Estimates from a network trained on simulations for real and hypothetical materials (not calculations):

At the ML model of a dielectric-dependent hybrid + SOC level, the K0.5Na0.5NbO3–Ba0.5Pb0.5Zr0.75Ti0.25O3 heterointerface on NaTaO3(001) (remark: this method failed a lab check) shows a hole barrier from the first layer into the second layer of -0.9 eV.